Calculated results with some random noise added

When the Zr_{Al}–C_{O} complex in alpha-Al2O3 [R-3c] is calculated with approximate HSE06, the association energy (positive if bound) for C_{O}²⁻ + Zr_{Al}¹⁺ -> (C_{O}–Zr_{Al})¹⁻ is 2.06 eV. When the F_{i}–V_{Si} complex in diamond cubic Si [Fd-3m] is calculated with approximate HSE06 (remark: the host may rearrange around v_Si(-2)), the association energy (positive if bound) for E_F at the CBM is 1.71 eV.